The numbers that follow are not calculations or measurements: all are machine-learned estimates of what the specified method would give. Some random noise has been added.

Question: For Si containing Ga on a host lattice site and substitutional In as nearest neighbours, what is the binding energy (neutral pair relative to its separate neutral parts, positive if bound) in surrogate HSE06? Answer: 0.30 eV.
For one F atom in an interstitial position adjacent to an extra C atom between lattice sites in Hf0.5Zr0.5O2 in hafnia's polar orthorhombic form, with Hf and Zr in alternate (001) planes, the pair dissociation energy (energy needed to split the neutral pair into isolated neutral defects) expected from surrogate HSE06 is 2.34 eV.
Q: What is the surrogate r2SCAN work of adhesion (energy per area to part the interface into relaxed surfaces, leaving the impurity where the energy is lower) for the interface between Na(110) and CrB-type TaB(111) containing 4.1e14 S atoms per square centimetre (remark: not checked against measurements)? A: 1.1 J/m2.
Density functional theory with surrogate r2SCAN+rVV10 puts the work of separation (relaxed separated slabs minus the joined interface, per unit area, with the impurity on its preferred side) for the Pd(001)/fluorite-type PbF2(111) interface with a sheet density of 4.4e14 H atoms per cm² (remark: this method failed a lab check: a work of adhesion's change between two substrates) at 0.9 J/m2.
